Estimated by a model fitted to DFT

Compound  Space group  Case  Theory  Remark  +5/+3 thermodynamic level (from VBM) [eV]
monoclinic HfO2  P21/c  complex of a C_O substitution and a Co interstitial  surrogate HSE06  shallow levels aren't counted  2.21